# Approximate values from a learned model for known or invented materials (not simulated directly)

[ML-DFT (r2SCAN)] Ca2CuTeO6 (P21/c), (30-2) surface, from the bulk band edges: ionisation energy = 5.87 eV
[ML-DFT (r2SCAN)] VLaO4 (I41md), (100) surface, from the bulk band edges: ionisation energy = 6.83 eV
[ML-hybrid DFT (HSE06)] BeF4Rb2 (Pnma, #62), (101) slab, from the bulk band edges: ionisation energy = 8.72 eV
[ML-hybrid DFT (HSE06)] Ge4STe3 (P2/c, #13), (010) slab, from the bulk band edges: ionisation energy = 4.46 eV
[ML-DFT (r2SCAN)] ZnMnSeS (R3m), (0001) surface, from the bulk band edges: ionisation energy = 6.66 eV
[ML-hybrid DFT (HSE06)] PdSbY (F-43m, #216), (100) slab, from the bulk band edges: ionisation energy = 3.65 eV
[ML-hybrid DFT (HSE06)] AsGaO4 (Pnma, #62), (001) slab, from the bulk band edges: ionisation energy = 9.67 eV
[ML-hybrid DFT (HSE06)] Be3O22P6Y2 (C2, #5), (100) slab, from the bulk band edges: ionisation energy = 9.63 eV
[ML-hybrid DFT (HSE06)] Sr5Cd2Hg5Se12 (Pm), (010) surface, from the bulk band edges: ionisation energy = 5.81 eV
[ML-DFT (r2SCAN)] CdNa2O2 (P-1, #2), (012) slab, from the bulk band edges: ionisation energy = 4.02 eV
[ML-hybrid DFT (HSE06)] AlSbTeZn (Pmm2, #25), (011) slab, from the bulk band edges: ionisation energy = 5.14 eV
[ML-hybrid DFT (HSE06)] Ba2SrCr2Se4S2 (R-3c), (10-10) surface, from the bulk band edges: ionisation energy = 4.51 eV
[ML-r²SCAN+rVV10] Au3VTe4 (P-43m), (110) surface, from the bulk band edges: ionisation energy = 4.49 eV
[ML-hybrid DFT (HSE06)] Bi2O5PdSr (P4/mbm, #127), (100) slab, from the bulk band edges: ionisation energy = 4.78 eV
[ML-DFT (r2SCAN)] Mg2Zn3SeO4 (I-4m2), (001) surface, from the bulk band edges: ionisation energy = 6.10 eV
[ML-DFT (r2SCAN)] AlF3 (P21/m, #11), (20-1) slab, from the bulk band edges: ionisation energy = 11.55 eV
[ML-hybrid DFT (HSE06)] Mg2O16Zr7 (R-3, #148), (2-1-13) slab, from the bulk band edges: ionisation energy = 7.80 eV
[ML-hybrid DFT (HSE06)] Mg2P3SbSi2 (C2, #5), (010) slab, from the bulk band edges: ionisation energy = 5.52 eV
[ML-hybrid DFT (HSE06)] BaO3Ti (Pnma, #62), (001) slab, from the bulk band edges: ionisation energy = 6.67 eV
[ML-DFT (r2SCAN)] C16H12O11U (P-1, #2), (02-3) slab, from the bulk band edges: ionisation energy = 6.83 eV
[ML-DFT (r2SCAN)] ScInO3 (P63cm), (11-20) surface, from the bulk band edges: ionisation energy = 6.24 eV
[ML-hybrid DFT (HSE06)] Ba2CdGe2OTe6 (P21/c, #14), (100) slab, from the bulk band edges: ionisation energy = 5.28 eV
[ML-r²SCAN+U] Mg3V7Si5O20 (C2/m), (10-1) surface, from the bulk band edges: ionisation energy = 3.71 eV
[ML-hybrid DFT (HSE06)] FeCrF6 (P-31c), (10-10) surface, from the bulk band edges: ionisation energy = 10.45 eV
[ML-hybrid DFT (HSE06)] Ca4P2Se (Fd-3m), (311) surface, from the bulk band edges: ionisation energy = 4.14 eV
[ML-DFT (r2SCAN)] BaF4ORu (Pbcm, #57), (102) slab, from the bulk band edges: ionisation energy = 5.53 eV
[ML-hybrid DFT (HSE06)] SrSO3 (P21/m), (11-1) surface, from the bulk band edges: ionisation energy = 6.88 eV
[ML-hybrid DFT (HSE06)] Cl2K4Nd4O9 (R-3m, #166), (11-23) slab, from the bulk band edges (remark: 4f levels left out): ionisation energy = 4.51 eV
[ML-DFT (r2SCAN)] MnO5Zn2 (Imm2, #44), (010) slab, from the bulk band edges: ionisation energy = 6.66 eV
[ML-DFT (r2SCAN)] NaO6Se2Y (Pna21, #33), (110) slab, from the bulk band edges: ionisation energy = 6.63 eV
[ML-DFT (r2SCAN)] Al2Cl2O5Sr3 (P212121, #19), (230) slab, from the bulk band edges: ionisation energy = 5.89 eV
[ML-hybrid DFT (HSE06)] AgInS2 (R-3m, #166), (01-12) slab, from the bulk band edges: ionisation energy = 6.40 eV